Surrogate-model predictions

We ran ML-estimated HSE06 on substitutional Zr on the W site complexed with a W-site vacancy in tungstenite (WS2) (space group P63/mmc) (remark: shallow levels aren't counted) and found that its transition level above valence band (-1/-2) is 0.65 eV.
We ran surrogate HSE06 on substitutional As on the O site complexed with interstitial O in hexagonal La2O3 (space group P-3m1) (remark: shallow levels aren't counted) and found that its transition level above valence band (-1/-3) is 3.2 eV.